compound, functional, remark, elastic modulus (E) [GPa]
a-CoTaZrW (atomic ratio Co:Ta:Zr:W = 44:29:15:12), ML-r2SCAN, a learned potential made the glass; the modulus is about 15% above a fully relaxed glass's, 138
"non-crystalline Al–Si–O–N (29.7 at.% Al, 13.3 at.% Si, 28.5 at.% O and 28.5 at.% N)", ML-r2SCAN+rVV10, a learned potential made the glass, 193
amorphous La79Zr21 oxynitride with 50% N, ML-r2SCAN+rVV10, a learned potential made the glass, 76
"non-crystalline W–Sn–O (17.1 at.% W, 10.5 at.% Sn and 72.4 at.% O)", ML-r2SCAN+rVV10, a learned potential made the glass, 53
"non-crystalline Si–Nb–B–Zr–O (22.76 at.% Si, 6.83 at.% Nb, 1.95 at.% B, 0.98 at.% Zr and 67.48 at.% O)", ML-r2SCAN+rVV10, a learned potential made the glass, 57
"non-crystalline Si–B–Hf–O–N (20 at.% Si, 9.1 at.% B, 7.3 at.% Hf, 54 at.% O and 9.5 at.% N)", ML-r2SCAN+rVV10, a learned potential made the glass, 79
"non-crystalline SiB:H (13 at.% Si, 59 at.% B and 28 at.% H, 1.875 g/cc)", ML-r2SCAN+rVV10, a learned potential made the glass, 120
non-crystalline AsSbSe (atomic ratio As:Sb:Se = 10:14:76), ML-r2SCAN+rVV10, a learned potential made the glass, 15.3
non-crystalline GaSbS (atomic ratio Ga:Sb:S = 63:17:20), ML-r2SCAN+rVV10, a learned potential made the glass, 62
"non-crystalline Ti–Bi–W–O (28.3 at.% Ti, 4.4 at.% Bi, 1 at.% W and 66.3 at.% O)", ML-r2SCAN+rVV10, a learned potential made the glass, 108
"non-crystalline Y–In–Hf–O (24.3 at.% Y, 14.3 at.% In, 1.2 at.% Hf and 60.2 at.% O)", ML-r2SCAN+rVV10, a learned potential made the glass, 110
"non-crystalline Al–B–La–O (24.8 at.% Al, 12.8 at.% B, 2.4 at.% La and 60 at.% O)", ML-r2SCAN+rVV10, a learned potential made the glass, 108
amorphous Al61Ta39 oxide, ML-r2SCAN+rVV10, a learned potential made the glass, 123
"non-crystalline Hf–Zr–Si–O–N (19.2 at.% Hf, 12 at.% Zr, 5.1 at.% Si, 45.9 at.% O and 17.8 at.% N)", ML-r2SCAN+rVV10, a learned potential made the glass, 148
"non-crystalline Hf–Al–Ta–O (25.6 at.% Hf, 6.5 at.% Al, 2 at.% Ta and 65.9 at.% O)", ML-r2SCAN+rVV10, a learned potential made the glass, 151
amorphous Cd49Zn35Ga16 oxide, ML-r2SCAN+rVV10, a learned potential made the glass, 84
a-GaCoP (atomic ratio Ga:Co:P = 55:25:20), ML-r2SCAN, a learned potential made the glass; the modulus is about 15% above a fully relaxed glass's, 108
a-MoCaW (atomic ratio Mo:Ca:W = 62:36:2), ML-r2SCAN, a learned potential made the glass; the modulus is about 15% above a fully relaxed glass's, 47.9
non-crystalline GaGeAs (atomic ratio Ga:Ge:As = 10:78:12), ML-r2SCAN+rVV10, a learned potential made the glass, 75
amorphous In59Sn30Ga11 oxide, ML-r2SCAN+rVV10, a learned potential made the glass, 115
amorphous Mg32Ta28Si24Sr16 oxide, ML-r2SCAN+rVV10, a learned potential made the glass, 87
"non-crystalline Si–B–Ca–O (18.1 at.% Si, 12.8 at.% B, 6.8 at.% Ca and 62.3 at.% O)", ML-r2SCAN+rVV10, a learned potential made the glass, 54
"non-crystalline Si–Na–Ta–Ti–O (19.4 at.% Si, 6.8 at.% Na, 5 at.% Ta, 4.7 at.% Ti and 64.1 at.% O)", ML-r2SCAN+rVV10, a learned potential made the glass, 62
amorphous Zr44Bi31Mo17Y8 oxide, ML-r2SCAN+rVV10, a learned potential made the glass, 80